Estimates, from a fitted model

Columns: ML-estimated bulk modulus [GPa]; ML-estimated thermal conductivity [W/(m K)]
CrMoN<sub>4</sub>: 193 23
Ir<sub>5</sub>Sn<sub>3</sub>: 211 12
AlTlTe2: 23.0 0.61
V0.4Mo0.6C: 318 26
LiSb<sub>3</sub>: 31.5 11
Hf12V3W3C10O11: 241 4.8
Ti<sub>6</sub>RuSb<sub>2</sub> (#189): 130 10
F2: 4.01 2.3
Al<sub>2</sub>Ir: 178 51
Ti<sub>2</sub>SiC: 179 38
Ti0.69V0.31: 113 14
CeLaO<sub>3</sub> (#62): 118 2.3
Zn<sub>0.243</sub>Mn<sub>2.187</sub>Mg<sub>0.47</sub>Ba<sub>0.12</sub>Al<sub>1.98</sub>Si<sub>3</sub>O<sub>12</sub> (#230): 176 3.6
Ge<sub>0.5</sub>Zr<sub>0.5</sub>: 130 16
Cd<sub>0.8</sub>Zn<sub>0.2</sub>SiP<sub>2</sub>: 87 10
Ni<sub>2</sub>Re<sub>3</sub>O: 311 18
Dy<sub>2</sub>Si<sub>4</sub>O<sub>11</sub>: 101 3.3
Ti3N4: 252 7.1
Cl4Ru2O (Fd-3m): 38.9 1.6
CeCu3I6: 18.3 0.76
Y<sub>6</sub>Ga<sub>2</sub>Ge<sub>12</sub>C<sub>3</sub>N<sub>20</sub>: 121 4.5
Ca<sub>2</sub>Fe<sub>2</sub>Te<sub>2</sub>OF<sub>2</sub>: 59 2.3
NBaI: 27.2 1.4
Mn<sub>2</sub>CS: 110 9
Mn<sub>21</sub>Ni<sub>25</sub>: 123 71
SrY<sub>2</sub>Se<sub>4</sub>: 57 1.8
YRu4As12: 133 3.5
NaDyI<sub>4</sub>: 13.2 0.54
Ba2EuI7: 18.0 0.63
B<sub>5</sub>F<sub>21</sub>Sc<sub>2</sub>: 14.7 4.2
KZnFe<sub>2</sub>F<sub>7</sub>: 77 2.1